Task: estimate the ML model of a dielectric-dependent hybrid + SOC result for a PbTiO$_{3}$/NaNbO$_{3}$ heterostructure, strained to NdScO$_{3}$ (001) (remark: this method failed a lab check).
Answer: hole barrier from the first layer into the second 0.96 eV

Q: What does ML-r2SCAN give for a neutral Sr monovacancy in Sr$_{4}$P$_{2}$O [#139] (Sr-rich conditions)?
A: The formation energy is 3.67 eV.